Formula	Space group	System	Theory	Result
SrCa5Se6	No. 15	-	ML-r²SCAN+rVV10 and r²SCAN	polaronic binding energy of a hole 56 meV
Sm2Be2GeO7	P-421m	-	ML-DFT-r2SCAN	hole effective mass along [001] 7.9 m₀
Be2(NO3)3F	C2	-	ML-r²SCAN+rVV10	hole density-of-states effective mass 15.1 m₀
YZr2C3	No. 139	(101) face	ML-DFT-r2SCAN	mean of the two principal surface stresses (tension positive) 0.15 N/m
C26H20Ga4	No. 2	-	ML-r²SCAN + spin-orbit coupling	valence-band spin splitting 0.00 meV
Ag4BrF3	No. 59	-	ML-r²SCAN + spin-orbit coupling	linear spin-splitting coefficient of the conduction band 0.0000 eV Å
Ca4PdIn3	No. 123	-	ML-DFT-r2SCAN	R at the reflectance dip 46.6 %
In3AsS6	No. 127	-	ML-r²SCAN+rVV10	rate of change of the band gap with pressure 39 meV/GPa
Na2CN2	No. 139	-	ML-DFT-r2SCAN	minimum lattice thermal conductivity 1.15 W/mK
TlSbS2	No. 15	300 K	ML-r²SCAN+rVV10	κ-weighted median phonon relaxation time 8.0 ps
KMnS4	No. 159	-	ML-r²SCAN+rVV10 shifted to the HSE06 gap	long-wavelength birefringence 0.50
Zr5Al2Sn	I4/mmm	-	ML-DFT-r2SCAN	R at λ = 633 nm 52.6 %